* CdMgSe2 (No. 33), cadmium-on-selenium antisite (Cd_Se): ML-DFT-HSE06 (remark: further charges may be stable) transition level above valence band (+1/0) 1.95 eV
* HfO2 (No. 62), niobium dopant on a hafnium site (Nb_Hf): ML-r2SCAN with HSE06 band edges (remark: further charges may be stable) transition level above valence band (+1/0) 3.57 eV
* BaF7Ta (No. 205), oxygen dopant on a fluorine site (O_F): ML-DFT-HSE06 (remark: further charges may be stable) transition level above valence band (+1/0) 1.95 eV
* Ca2CuP3Zn2 (No. 194), lanthanum dopant on a calcium site (La_Ca): ML-r2SCAN with HSE06 band edges (remark: further charges may be stable) transition level above valence band (+1/0) 0.75 eV
* As3Cd4Cs (No. 123), arsenic-on-cadmium antisite (As_Cd): ML-DFT-HSE06 (remark: further charges may be stable) transition level above valence band (+1/0) 0.57 eV
* Lu2O3 (Ia-3), Zr on Lu's site: ML-r2SCAN with HSE06 band edges (remark: further charges may be stable) transition level above valence band (+1/0) 4.73 eV
* BeMg2O3 (No. 44), beryllium interstitial (Be_i): ML-DFT-HSE06 (remark: further charges may be stable) transition level above valence band (+1/0) 5.32 eV
* Al2GaN3 (No. 9), nitrogen interstitial (N_i): ML-DFT-HSE06 (remark: further charges may be stable) transition level above valence band (+1/0) 2.24 eV
* BeCaMgTe3 (No. 4), tellurium interstitial (Te_i): ML-r2SCAN with HSE06 band edges (remark: further charges may be stable) transition level above valence band (+1/0) 0.44 eV
* NZP-type CsHf2O12P3, phosphorus interstitial (P_i): ML-r2SCAN with HSE06 band edges (remark: further charges may be stable) transition level above valence band (+1/0) 4.55 eV
* CuO2Tm (No. 13), copper monovacancy (V_Cu): ML-DD-RSH-CAM (remark: further charges may be stable; 4f levels left out) transition level above valence band (+1/0) 0.43 eV
* O4SnZn2 (No. 74), fluorine dopant on an oxygen site (F_O): ML-DFT-HSE06 (remark: further charges may be stable) transition level above valence band (+1/0) 2.82 eV